Surrogate-model predictions (not simulated directly)

compound	functional	remark	effective work function [eV]
TcZr on amorphous HfSiO4	ML-r2SCAN meta-GGA	a learned potential made the glass; this method failed a lab check	3.96
crystalline AgCu on an Al2O3 substrate	ML-r2SCAN meta-GGA	a learned potential made the glass; this method failed a lab check	4.29
Sn3W on amorphous HfO2	ML-r2SCAN meta-GGA	a learned potential made the glass; this method failed a lab check	4.26
crystalline Ti3ScC4 on an Al2O3 substrate	ML-r2SCAN meta-GGA	a learned potential made the glass; this method failed a lab check	3.63
RhV on a SiO2 substrate	ML-r2SCAN meta-GGA	a learned potential made the glass; this method failed a lab check	4.25
OsRe on a HfO2 substrate, with 7 interfacial O atoms per nm²	ML-r2SCAN meta-GGA	a learned potential made the glass; this method failed a lab check	5.18
Sr3Ag on amorphous Al2O3	ML-r2SCAN meta-GGA	a learned potential made the glass; this method failed a lab check	3.26
crystalline Zr3Tl on a ZrO2 substrate	ML-r2SCAN meta-GGA	a learned potential made the glass; this method failed a lab check	3.60
crystalline Mo3InN4 on amorphous Al2O3	ML-r2SCAN meta-GGA	a learned potential made the glass; this method failed a lab check	3.87
PdRu on amorphous SiO2	ML-r2SCAN meta-GGA	a learned potential made the glass; this method failed a lab check	4.52
largely disordered Pb on amorphous SiO2	ML-r2SCAN meta-GGA	a learned potential made the glass; this method failed a lab check	3.86
crystalline Ta3HfN4 on amorphous HfO2	ML-r2SCAN meta-GGA	a learned potential made the glass; this method failed a lab check	4.45
Pt3Cd on a ZrO2 substrate	ML-r2SCAN meta-GGA	a learned potential made the glass; this method failed a lab check	4.68
crystalline Ti3Ir on a HfO2 substrate	ML-r2SCAN meta-GGA	a learned potential made the glass; this method failed a lab check	3.71
crystalline AgCd on a HfO2 substrate	ML-r2SCAN meta-GGA	a learned potential made the glass; this method failed a lab check	4.12
largely disordered Pb3Ti on amorphous Al2O3 with 7 O/nm² between them	ML-r2SCAN meta-GGA	a learned potential made the glass; this method failed a lab check	4.62
Sc on a SiO2 substrate	ML-r2SCAN meta-GGA	a learned potential made the glass; this method failed a lab check	3.33
crystalline MoNbN2 on a ZrO2 substrate, with 2 interfacial O atoms per nm²	ML-r2SCAN meta-GGA	a learned potential made the glass; this method failed a lab check	4.31
largely disordered TlY on a HfO2 substrate	ML-r2SCAN meta-GGA	a learned potential made the glass; this method failed a lab check	3.33
crystalline Ta3HfN4 on an Al2O3 substrate	ML-r2SCAN meta-GGA	a learned potential made the glass; this method failed a lab check	4.72
crystalline MoNb on an Al2O3 substrate, with 4.5 interfacial O atoms per nm²	ML-r2SCAN meta-GGA	a learned potential made the glass; this method failed a lab check	4.35
Ga3Al on an Al2O3 substrate, with 2 interfacial O atoms per nm²	ML-r2SCAN meta-GGA	a learned potential made the glass; this method failed a lab check	4.03
AuZr on a ZrO2 substrate, with 4.5 interfacial O atoms per nm²	ML-r2SCAN meta-GGA	a learned potential made the glass; this method failed a lab check	3.71
crystalline Cr3NbN4 on an Al2O3 substrate, with 2 interfacial O atoms per nm²	ML-r2SCAN meta-GGA	a learned potential made the glass; this method failed a lab check	4.46